Calculated results with some random noise added

approximate HSE06 gives the first-neighbour pair formed by As occupying one Si site and the S-on-O substitution in quartz (SiO2) in P3221 a binding energy for all-neutral constituents of 1.48 eV.

approximate HSE06 predicts that a complex of substitutional arsenic on the silicon sublattice and beryllium at a silicon site in 4H-SiC has a binding energy for As_Si(+1) + Be_Si(-1) → As_Si–Be_Si(0) of 0.7 eV.